Estimates, from a fitted model

# ML-estimated lattice thermal conductivity [W/(m K)]; ML-estimated Young's modulus [GPa]; ML-estimated formation enthalpy per atom [eV per atom]
K0.9Rb0.1NdGeS4 | 1.0 37 -1.48
As6Ca5In2 | 1.5 73 -1.02
Bi2Cd2Yb | 1.6 46 -0.39
Fe4Sn6Y | 2.4 130 -0.21
FeNSb6 | 1.4 80 0.02
Cr3GeSbTe7 | 1.1 55 -0.31
SmNi0.78Bi1.872Sb0.208 | 1.3 80 -0.62
KZn0.6Mg0.4Sb | 1.6 42 -0.54
Ba5Ga2Bi6 | 0.64 44 -0.87
Co2Ga | 5.9 170 -0.19
AlCa3Sb3 | 1.4 60 -0.95
AgSe3Ta | 1.1 80 -0.63
CrIn2Re | 4.5 150 0.12
EuMg2As2 | 4.9 90 -1.11
In0.96Ga0.04Sb | 6.4 55 -0.15
InSb3SrZn2 | 1.1 53 -0.42
Ag3As0.8Sb0.2S3 (R3c, rhombohedral) | 0.34 20 -0.17
CoSb6Pd | 2.4 100 -0.21
La0.623Dy0.267Mn4Sb12.02 (Im-3, cubic) | 1.1 90 -0.26
As0.05Fe0.95Sb2Te | 1.6 80 -0.16
Cu0.7Ag0.3InTe2 | 2.1 48 -0.31
Sr3SiS | 1.3 51 -1.16
GaAs0.4Sb0.6 | 13 90 -0.29
As2BeCd2 | 1.9 70 -0.18
Ca5Ag2Sb2Se8S | 0.64 56 -1.28
GeNbSn | 2.9 200 -0.29
Nd0.408Dy0.442Fe4Sb12 | 1.1 130 -0.20
Bi2EuZn2 | 1.9 49 -0.47
Al3GaNa6P3Sb3 | 1.3 42 -0.53
Bi2GeSe4 | 0.57 54 -0.34
CrRbTe2 (R-3m, rhombohedral) | 1.7 52 -0.74
Mo6P31 | 16 190 -0.29